At the ML-r²SCAN with HSE06's shift level, amorphous Ge–Sb–Te–Se (12 at.% Ge, 17 at.% Sb, 30 at.% Te and 41 at.% Se) (remark: a learned potential made the glass; this method failed a lab check) shows an estimated Tauc optical gap of 1.05 eV. According to ML-r²SCAN with HSE06's shift, amorphous Sb10Se31S59 (remark: a learned potential made the glass; this method failed a lab check) has an estimated Tauc optical gap of 1.73 eV.